Neither calculated nor measured, every value below is a machine-learned model's estimate of what the named method would find. Some random noise has been added.

When Cu₃Au(111) in contact with CaF₂(111) (fluorite structure) across an interface containing S at a coverage of 0.62 ML (remark: this method failed a lab check: a work of adhesion's change between two substrates) is treated with estimated r2SCAN+rVV10, the relaxed separation work (lower of the values for leaving the impurity on the film or on the substrate) is 0.38 J/m².
The estimated r2SCAN number for the dopant segregation energy of P on a host lattice site placed at the Nb-on-Si(110) interface (remark: an idealized interface) is about -0.93 eV.
Note that the estimated HSE06 binding energy for neutral defects (positive = bound) for a defect pair of Hf in an interstitial position and a Se-on-O substitution (Hf_i–Se_O) in beta-gallium oxide is -0.5 eV.
The defect-defect binding energy for the nearest-neighbour configuration of the N-on-Mo substitution and Ni at a site normally held by Te in monolayer MoTe₂ (remark: all defects neutral), according to estimated HSE06, is about 1.97 eV.
If you need the work of separation after relaxation for CuZn(110)/MgO(110) (rock salt structure) with a sheet density of 9.4e14 N atoms per cm² between film and substrate (remark: this method failed a lab check: a work of adhesion's change between two substrates), estimated r2SCAN+rVV10 gives 1.06 J/m².
If you need the pair binding energy for neutral defects (isolated defects minus complex) for a Pd–Ta defect pair (Pd_i–Ta_i) in 2H-WS2 (#194), estimated HSE06 gives 0.8 eV.
Method: estimated HSE06; property: binding energy (drop in energy from two distant neutral defects to one neutral pair); structure: Hf at a site normally held by W next to a single Hf adatom in monolayer WSe₂; value: about 1.5 eV.
Applied to the Ti interstitial at the boundary between Si(100) and a film of LaZn₄ (remark: an idealized interface), estimated r2SCAN gives the bulk-to-interface transfer energy (dopant energy at the best interface site minus that in the semiconductor) as -1.2 eV.
If you need the association energy (isolated defects minus complex) for neutral defects for Ga on Ca's site next to interstitial Hf in CaF2 (Fm-3m), estimated HSE06 gives 2.1 eV.
Method: estimated HSE06; property: association energy (neutral defects, positive if bound); structure: a Nb–Fe defect pair (Nb_Si–Fe_i) in Si (silicon); value: 1.5 eV.
Based on estimated r2SCAN+rVV10, the work of separation (relaxed separated slabs minus the joined interface, per unit area, with the impurity on its preferred side) for the Ir(001)/RuB₂(110) (ruthenium diboride structure) stack with an amount of O equivalent to 1/3 ML between the layers (remark: this method has passed no lab check, and failed one on pairs that react) is estimated at 2.3 J/m².
When the Cu(111)/LiNbO₃(112̄0) (lithium niobate structure) boundary decorated with 4.9 O atoms per square nanometre (remark: this method failed a lab check: a work of adhesion's change between two substrates) is treated with estimated r2SCAN+rVV10, the relaxed work of separation (impurity left on the energetically preferred surface) is 1.1 J/m².
